Rough figures, taken from calculations and perturbed at random

{"compound": "HfO2", "space_group": "Pca21", "system": "F on O's site next to Zr on Hf's site", "method": "approximate hybrid DFT (HSE06)", "E(+/0) - E_VBM [eV]": 5.17}